Estimated by a model fitted to DFT

crystal; symmetry; system; method; result
3C-SiC; -; complex of an extra, interstitial N atom and a Na_i interstitial; surrogate HSE06; binding energy (positive if they attract) (N_i(0) + Na_i(+1) → N_i–Na_i(+1)) 0.63 eV
wurtzite ZnO; -; Ni_i interstitial beside an extra, interstitial hydrogen atom; ML-predicted HSE06; binding energy, neutral complex from neutral partners 0.25 eV
c-Si; -; interstitial H and Co at an interstitial site on neighbouring sites; ML-HSE06; binding energy (attraction positive) for Co_i(+1) + H_i(+1) → Co_i–H_i(+2) -0.2 eV
α-quartz SiO2; -; one O atom in an interstitial position paired with B substituting for Si at nearest-neighbour distance; surrogate HSE06; binding energy in the neutral charge state 1.99 eV
rhombohedral perovskite LaAlO3; -; 1NN complex of Al occupying one La site with a single P atom replacing O; ML-estimated HSE06; complex binding energy for total charge -1 1.06 eV
hexagonal La2O3; -; Y replacing a La atom next to a N_i interstitial; ML-estimated HSE06; binding energy (positive if they attract) (Fermi level at the conduction band's bottom) 0.03 eV
hafnon (HfSiO4); -; complex of one Ti atom in place of a host Hf atom and Mg on the Hf sublattice at nearest-neighbour separation; ML-estimated HSE06; binding energy with pair and constituents neutral 0.25 eV
tetragonal SrTiO3; -; Ta on the Ti sublattice and a single Si atom replacing Ti side by side; ML-estimated HSE06; binding energy (Fermi level at mid-gap) -0.1 eV
α-Al2O3; -; Sn_Al-O_i pair; ML-predicted HSE06; binding energy (positive if they attract) (Sn_Al(+1) + O_i(0) → Sn_Al–O_i(+1)) -0.01 eV
2H-WS₂; -; copper interstitial complexed with a vanadium interstitial; surrogate hybrid DFT (HSE06); E_b (Cuᵢ¹⁺ + vanadiumᵢ²⁺ -> (Cuᵢ–vanadiumᵢ)³⁺, isolated defects minus complex) -0.59 eV
monoclinic HfO2; P21/c; complex of interstitial Be and interstitial H; ML-predicted HSE06; neutral-state association energy 2.22 eV
bixbyite Sc2O3; -; Se on O's site next to Zr on Sc's site; ML-HSE06; energy lowering upon pairing, Se_O(0) + Zr_Sc(+1) → Se_O–Zr_Sc(+1) 0.12 eV
bixbyite In2O3; Ia-3; Mo on In's site next to W on In's site; ML-HSE06; defect-pair binding energy for Mo_In(+2) + W_In(+3) → Mo_In–W_In(+5) -1.87 eV
zinc-blende CdTe; -; nearest-neighbor pair of Mg on the Cd site and a Cl atom occupying a Te site; ML-predicted HSE06; association energy for Cl_Te(+1) + Mg_Cd(0) → Cl_Te–Mg_Cd(+1) 0.24 eV
2H-MoS2; P63/mmc; Si on Mo's site next to W on Mo's site; ML-predicted HSE06; binding energy for all-neutral constituents -0.17 eV
beta-gallium(III) oxide; C2/m; complex of Hf incorporated on the Ga sublattice and a vanadium interstitial; ML-HSE06; pair binding energy (positive = bound) for (Hf_Ga-vanadium_i)^{+1} from Hf_Ga^{+1} + vanadium_i^{0} 0.13 eV